Machine-learning estimates for possibly hypothetical materials:

Crystal, Theory, Remark, Electron injection barrier [eV]
Nb3Pt(111)/Ca4P2O(001), ML-r²SCAN+rVV10 with HSE06 band edges, this method failed a lab check, 0.37
SrTl(100)/ZnSb(100), ML-r²SCAN+rVV10 with HSE06 band edges, this method failed a lab check, 0.41
TbZn(110)/Cu3PSe4(110), ML-r²SCAN+rVV10 with HSE06 band edges, this method failed a lab check; 4f levels left out, 0.41
Tc(0001)/Li3As(0001), ML-r²SCAN+rVV10 with HSE06 band edges, this method failed a lab check, -0.28
Yb(110)/hexagonal CdS(11-20), ML-r²SCAN+rVV10 with HSE06 band edges, this method failed a lab check, -0.07
Ir(100)/rhombohedral GeTe(11-20), ML-r²SCAN+rVV10 with HSE06 band edges, this method failed a lab check, 0.58
"P63/mmc Zr(0001) on Pnma SrCO3(001), fit 2", ML-r²SCAN+rVV10 with HSE06 band edges, this method failed a lab check, 1.10
Fm-3m ZrB12(111) on R-3m MgB9N(0001), ML-r²SCAN+rVV10 with HSE06 band edges, this method failed a lab check, 0.99
PrMg2(111)/GaAs(110), ML-r²SCAN+rVV10 with HSE06 band edges, this method failed a lab check; 4f levels left out, 0.64
ErSb(100)/Bi2Te2Se(0001), ML-r²SCAN+rVV10 with HSE06 band edges, this method failed a lab check; 4f levels left out, -0.78
Zn(0001)/InGa3N4(010) [wurtzite (11-20)], ML-r²SCAN+rVV10 with HSE06 band edges, this method failed a lab check, 0.34
I41md TaAs(001) on I4mm BaSrTi2O6(110) [perovskite (100)], ML-r²SCAN+rVV10 with HSE06 band edges, this method failed a lab check, 0.17
FeCo(110)/Ca4Bi2O(001), ML-r²SCAN+rVV10 with HSE06 band edges, this method failed a lab check, 0.36
"Fm-3m TbAs(100) on F-43m SiGe(110), fit 2", ML-r²SCAN+rVV10 with HSE06 band edges, this method failed a lab check; 4f levels left out, 0.73
Ti3AlC2(0001)/Ca2Al2O5(110), ML-r²SCAN+rVV10 with HSE06 band edges, this method failed a lab check, 1.66
Mo2N(001)/BaCu2O2(100), ML-r²SCAN+rVV10 with HSE06 band edges, this method failed a lab check, 0.54
V2GaC(0001)/BaSnF6(11-20), ML-r²SCAN+rVV10 with HSE06 band edges, this method failed a lab check, 0.73
Pt2Si(101)/cubic GaN(110), ML-r²SCAN+rVV10 with HSE06 band edges, this method failed a lab check, 1.23
HfSi(110)/Ba2ZrO4(001), ML-r²SCAN+rVV10 with HSE06 band edges, this method failed a lab check, 0.63
BaMoO3(100)/MnO(100), ML-r²SCAN+rVV10 with HSE06 band edges, this method failed a lab check, 1.21
Ru(0001)/cubic ZnS(111)A, ML-r²SCAN+rVV10 with HSE06 band edges, this method failed a lab check, 1.57
P63/mmc Pt2B(0001) on P63/mmc AgAlO2(10-10), ML-r²SCAN+rVV10 with HSE06 band edges, this method failed a lab check, 1.07
NbSi2(10-11)/YOF(0001), ML-r²SCAN+rVV10 with HSE06 band edges, this method failed a lab check, 2.85
WC(10-11)/trigonal SiO2(01-11), ML-r²SCAN+rVV10 with HSE06 band edges, this method failed a lab check, 3.08
Im-3m Mo(110) on Fm-3m CaF2(111), ML-r²SCAN+rVV10 with HSE06 band edges, this method failed a lab check, 3.10
"IrSi(011)/hexagonal GaN(0001)B, fit 4", ML-r²SCAN+rVV10 with HSE06 band edges, this method failed a lab check, 0.71
P63/mmc Mg(10-11) on P213 RuGe(110), ML-r²SCAN+rVV10 with HSE06 band edges, this method failed a lab check, 0.32
P-31c Ti6O(0001) on Fm-3m Li2Se(111), ML-r²SCAN+rVV10 with HSE06 band edges, this method failed a lab check, 0.38
Pm-3m SrTl(110) on Pnma Sr3GeO(010), ML-r²SCAN+rVV10 with HSE06 band edges, this method failed a lab check, 0.68
Cu(111)/Rb3AuO(110), ML-r²SCAN+rVV10 with HSE06 band edges, this method failed a lab check, 0.70
"Im-3m W(110) on C2/c Bi2Se3O10(110), fit 2", ML-r²SCAN+rVV10 with HSE06 band edges, this method failed a lab check, 1.69
Fm-3m GdSb(100) on P-1 Te3SeO8(001), ML-r²SCAN+rVV10 with HSE06 band edges, this method failed a lab check; 4f levels left out, 0.63